ML estimates for possibly hypothetical materials:

ML-DFT-r2SCAN gives CuAgGa4 in P4/mmm a plasma frequency of 7.7 eV.